compound  space group  theory  non-SOC r2SCAN band gap [eV]
ordered Mg2Ge0.5Si0.5  P4/mmm  ML-r2SCAN  0.37
HgAg2SBr2  Cmc2_1  ML-r2SCAN  1.63
Ca2PaNpO8  P2/m  ML-r2SCAN  0.91
Tl14Rb2Se23  C2/c  ML-r2SCAN  0.80
Ba4H4SeO16S3  P1  ML-r2SCAN  5.22
Pb2Cd3NaCs19Br30  I4_1/a  ML-r2SCAN  3.90
CuBiS2  R-3m  ML-r2SCAN  0.96
K2SbO4  P2_1/c  ML-r2SCAN  2.95
RaSr2MoN4  P-1  ML-r2SCAN  2.33
BaGeO6S  P2_1  ML-r2SCAN  4.41
Ba8MnZr7O24  Pm-3m  ML-r2SCAN  2.22
ScCuSrTe3  Pnma  ML-r2SCAN  0.52